compound	method	remark	n-type Schottky barrier height [eV]
TbMg(100) (Pm-3m)/B6As(01-12) (R-3m) interface	ML-r2SCAN+rVV10 with HSE06 band edges	this method failed a lab check; 4f levels left out	1.1
P4/nmm ZrSiS(001) on I4/mmm Ca4Bi2O(001)	ML-r2SCAN+rVV10 with HSE06 band edges	this method failed a lab check	1.4